ML estimates for real and hypothetical materials:

With ML-r2SCAN meta-GGA, we obtain for HfZnNi4(1 0 0) (No. 216) a surface energy σ of 2.26 J m⁻².
Calculations on BaSr2PbO(1 0 1) (No. 123) with ML-r2SCAN+rVV10 yield a surface energy σ of 0.82 J m⁻².
With ML-r2SCAN meta-GGA, we obtain for the (10-14) surface of KInO2 (R-3m) an ionization potential (IP) of 4.47 eV.
Calculations on ordered Hf0.75Zr0.25Zn (No. 123) with ML-DFT (PBEsol) yield a G of 54 GPa.
With ML-r2SCAN meta-GGA, we obtain for Y3V5BiTe2Se8(0 0 1) (No. 10) a work function φ of 4.77 eV.
With ML-r2SCAN+rVV10, we obtain for the Mo(110)/rutile-structured SnO2(101) interface (remark: this method failed a lab check) a W_sep of 3.64 J m⁻².
With ML-HSE06 hybrid DFT, we obtain for the Bi_N defect in Y5ScN6 (No. 12) (remark: further charges may be stable) an E(0/1−) - E_VBM of 1.14 eV.
With ML-r2SCAN meta-GGA, we obtain for In3Ta on amorphous Al2O3 (remark: a learned potential made the glass; this method failed a lab check) an effective work function (EWF) of 4.11 eV.
Calculations on the WS2 monolayer/NiSi2(110) interface with ML-r2SCAN+rVV10 yield an unrelaxed work of separation W_sep of 0.36 J m⁻².
Calculations on Fe4O (Cmce) with ML-r2SCAN meta-GGA (remark: without LO-TO splitting) yield a highest Γ-point phonon frequency of 542 cm^-1.
Calculations on SiMg (No. 187) with ML-r2SCAN meta-GGA yield a bulk modulus B_0 of 68 GPa.
With ML-r2SCAN with HSE06's shift, we obtain for melt-quenched amorphous gallium yttrium phosphorus oxide (Ga0.52Y0.36P0.12O1.62) (remark: a learned potential made the glass; this method failed a lab check) an estimated Tauc gap of 4.70 eV.
With ML-r2SCAN meta-GGA, we obtain for SrLu2HfSnO8 (No. 63) a low-frequency dielectric constant of 19.1.
With ML-r2SCAN meta-GGA, we obtain for ordered In0.8Ga0.2As(1 0 -1) (No. 4) an ionization potential (IP) of 5.12 eV.
Calculations on Pnma TaVO5(100) with an I-4 Ti3Ge(110) overlayer with ML-r2SCAN+rVV10 (remark: this method failed a lab check) yield a W_sep of 2.48 J m⁻².
With ML-r2SCAN+rVV10, we obtain for the (11-21) surface of WFe2 (P6222) a surface energy σ of 3.22 J m⁻².
Calculations on the F_i defect in Hg2ZnF8 (No. 2) with ML-r2SCAN with HSE06 band edges (remark: further charges may be stable) yield an E(0/1−) - E_VBM of 1.33 eV.
Calculations on D019 Ni3In(21-30) with ML-r2SCAN meta-GGA yield a work function φ of 4.29 eV.
With ML-r2SCAN+rVV10, we obtain for CsPaSe2 (P63/mmc) an estimated energy band gap of 0.00 eV.
With ML-r2SCAN+rVV10, we obtain for melt-quenched amorphous Te-Sb (26 at.% Sb, balance Te) (remark: a learned potential made the glass) a formation energy per atom of 0.04 eV/atom.
Calculations on the V_O^0 defect in CaPbW2O8 (No. 82) (O-rich) with ML-r2SCAN meta-GGA yield an E_form of 5.36 eV.
Calculations on CdInMoO4 (No. 74) with ML-HSE06 hybrid DFT yield a high-frequency dielectric constant of 4.47.
With an ML model of the study of a defect (r2SCAN, against HSE06's band edges, with one trapped carrier's self-interaction removed), we obtain for Na on Zn's site in MgZnSi2As4 (I-4) (remark: further charges may be stable) a defect formation energy (DFE) with E_F at the center of the band gap, under defect-favoring growth conditions of 0.91 eV.
With an ML model of the study of adsorption in HSE06 (starting from r2SCAN's structures), we obtain for CeZn2Ru2(1 0 0) (No. 139) a sulfur adsorption energy calculated with the HSE06 hybrid functional of -2.48 eV.